SrInGa [P3m1] | ML-DFT-r2SCAN | lowest plasma frequency: 1.90 eV
AgMg₂InTe₄ [#121] | ML-r²SCAN+rVV10 | distance to the next conduction band: 0.83 eV
Te₂AuAl₄Ge₃ [#115] | ML-DFT-r2SCAN | interband ε2 (5 eV): 9.5
Li5ZnN4 [P4/m] | ML-DFT-r2SCAN | volume: 9.28 Å³ per atom
TmRhZrRuTe₂ [#160] | ML-r²SCAN+rVV10 shifted to the HSE06 gap | onset of direct absorption at 1 per μm: 1.51 eV
SrMnB [#129] | ML-r²SCAN+rVV10 | Debye temperature: 309 K
Y6Mg3Si3Mo2O24 [P1] | ML-r²SCAN+U and HSE06 | total infrared intensity: 28381 km/mol
Na2Pd3Se4 [Fmmm], neutral Se vacancy | ML-DFT-r2SCAN | change of the net moment by a vacancy: -0.002 μB
Ga₃O₃(VO₄) [#160] | ML-DFT-r2SCAN | largest shear d: 9.9 pC/N
LaGd₂Zn₃As₉ [#1] | ML-DFT-r2SCAN | states at Fermi level: 0.086 per eV per atom
ScTaNiGa [#38] | ML-DFT-r2SCAN | least unscreened plasma energy over polarisations: 2.25 eV
CaHgCdF₆ [#174] | ML-r²SCAN and r²SCAN+rVV10 | highest polar longitudinal frequency: 437 cm-1
Sr₄ZrO₆ [#6], calculated at 300 K | ML-DFT-r2SCAN | lattice thermal diffusivity: 1.10 mm²/s
GaSb₀.₆₂₅P₀.₃₇₅/Ga₀.₁₂₅Al₀.₈₇₅As heterojunction grown on GaAs(001) | ML-HSE06 + spin-orbit coupling | estimated first layer's gap: 0.93 eV
BaZnF₄(010) (Cmc2₁) grown on MnF₂(110) (P4₂/mnm) | ML-r²SCAN+rVV10 | interface dipole: -0.96 eV
NaGe2Bi3S13 [P4/ncc] | ML-r²SCAN+rVV10 | vibrational free energy (100 K): 32.2 meV/atom